Properties predicted by machine learning for materials that may not exist (not first-principles results).

At the ML-r2SCAN meta-GGA level, a (0001)-oriented surface of Mo5AgCo2Ti8C8 in R-3m shows a work function φ of 4.17 eV.
At the ML-HSE06 with spin-orbit coupling where it matters, over all directions level, AlGaGeSiP2 in P63mc shows an average electron effective mass of 0.40 mₑ.
According to ML-r2SCAN meta-GGA, a neutral N vacancy in Hf7MoN8 in P-43m (N-rich) has a ΔE_f of 1.34 eV.
According to ML-r2SCAN meta-GGA, Ta12AuLu3O36 in Pm (at 300 kelvin) has an isotopically pure κ_ph of 3.03 W/(m·K).
According to ML-r2SCAN meta-GGA, Co3Ru on a ZrO2 substrate, with 2 interfacial O atoms per nm² (remark: a learned potential made the glass; this method failed a lab check) has an effective work function (EWF) of 4.63 eV.
At the ML-r2SCAN meta-GGA level, a (001)-oriented surface of Zn2PtNi in I4/mmm shows a surface energy per unit area of 1.81 J/m2.
According to ML-r2SCAN+rVV10, a LaGa2(10-12)/HfS3(001) junction (remark: this method failed a lab check) has a work per unit area to separate the interface into two free surfaces of 1.91 J/m2.
At the ML-r2SCAN meta-GGA level, a (100)-oriented surface of IrGd2O5 in P21/c shows a work function φ of 3.52 eV.
According to ML-r2SCAN meta-GGA, the (201) surface of ZnAlON in Pmc21 has a surface energy per unit area of 1.84 J/m2.
At the ML-HSE06 hybrid DFT level, Ba6TeO8 in Cc shows an estimated E_gap of 3.26 eV.
At the ML-r2SCAN+rVV10 level, a CuPd(110) coating on Ta-terminated Ta2AlC(0001) (remark: this method failed a lab check) shows a reversible work per unit area to separate the interface into two free surfaces of 4.96 J/m2.
According to ML-r2SCAN+U, a (0001)-oriented surface of MnHfB2O6 in R-3 has a surface energy per unit area of 0.99 J/m2.